Calculated results with some random noise added

| Compound | Symmetry | System | Method | Remark | Result |
|---|---|---|---|---|---|
| cubic Sc2O3 | Ia-3 | complex of a single Mg atom replacing Sc and N substituting for O at nearest-neighbour separation | approximate HSE06 | - | pair binding energy (Mg_Sc(-1) + N_O(-1) → Mg_Sc–N_O(-2)) -0.68 eV |
| bixbyite In2O3 | - | F_O-Sn_In complex | approximate HSE06 | - | charge-neutral pair binding energy -0.52 eV |
| Al2O3 | R-3c | Na_int [+1], corundum | approximate r2SCAN | - | migration barrier (within the (0 0 1) plane) 3.01 eV |
| SiGe, ordered as zinc blende (the real alloy is random) | - | nearest-neighbor pair of a missing Ge atom and As in place of one Si atom | approximate HSE06 | As_Si–v_Ge(0) can rearrange into a lower defect; v_Ge(0) can rearrange into a lower defect | binding energy (positive if they attract) (Fermi level at the valence band's top) 0.63 eV |
| β-Ga2O3 | - | Be at a Ga site next to a Hf_Ga substitution | approximate HSE06 | - | transition level for +1/0 relative to the VBM 0.73 eV |
| HfO2 | Pca21 | Ta replacing a Hf atom next to an extra, interstitial H atom | approximate HSE06 | some electrons of Ta_Hf–H_i(-5) may be the host's own | position of the -3/-5 level above the VBM 5.47 eV |
| α-quartz SiO2 | - | P on the Si sublattice in the first coordination shell of Zr occupying one Si site | approximate HSE06 | the host may rearrange around P_Si–Zr_Si(-1) | transition level for +1/-1 relative to the VBM 5.47 eV |
| bulk hexagonal BN | - | C_N-Mg_B complex | approximate HSE06 | - | charge-neutral pair binding energy 1.06 eV |
| orthorhombic Si2N2O | - | nearest-neighbour configuration of the N-on-O substitution and O occupying one N site | approximate HSE06 | - | ε(0/-2) measured down from the conduction band edge 1.86 eV |
| alpha-GaN | - | nearest-neighbor pair of a vacancy on the Ga site and an As_N substitution | approximate HSE06 | As_N–v_Ga(0) can rearrange into a lower defect; As_N–v_Ga can rearrange into a lower defect | binding energy (positive if they attract) (Fermi level at mid-gap) 3.71 eV |
| hexagonal La2O3 | - | one Y atom in place of a host La atom adjacent to interstitial H | approximate HSE06 | - | charge-neutral pair binding energy 0.07 eV |
| monoclinic ZrO2 | - | nearest-neighbor pair of a hydrogen interstitial and carbon substituting for oxygen | approximate HSE06 | C_O–H_i(+7) may not be converged; C_O(+6) may not be converged | reaction energy gain for C_O(+6) + H_i(+1) → C_O–H_i(+7) -0.67 eV |
| AlN | P63mc | Hf migration by the vacancy mechanism, wurtzite, on Al's site, paired with a vacancy of Al, charge -2 | approximate HSE06 | - | long-range migration barrier (in all three dimensions) 3.07 eV |
| 4H-SiC | - | Ga_Si-Sc_Si complex | approximate HSE06 | - | binding energy (positive if they attract) (Ga_Si(0) + Sc_Si(0) → Ga_Si–Sc_Si(0)) 0.39 eV |
| c-BAs | - | As_B-V_B complex | approximate HSE06 | - | 0/-1 level, VBM-referenced 0.47 eV |
| 2H-WS2 | P63/mmc | 1NN complex of one C atom in place of a host S atom with O at a site normally held by S | approximate HSE06 | C_S–O_S(0) has its parts in two layers; C_S–O_S(-1) has its parts in two layers | 0/-1 level relative to the VBM 1.06 eV |
| β-Si3N4 | - | C at a N site next to substitutional P on the Si sublattice | approximate HSE06 | - | binding energy (positive if they attract) (C_N(-1) + P_Si(-1) → C_N–P_Si(-2)) -0.22 eV |
| HfZrO4 | Pc | O monovacancy adjacent to substitutional F on the O site, an ordered alloy | approximate HSE06 | - | binding energy (positive if they attract) (between neutral defects) 0.51 eV |
| ZB InP | - | silicon on the indium site paired with a missing phosphorus atom | approximate HSE06 | - | charge-conserving binding energy for Si_In(+1) + v_P(0) → Si_In–v_P(+1) -0.16 eV |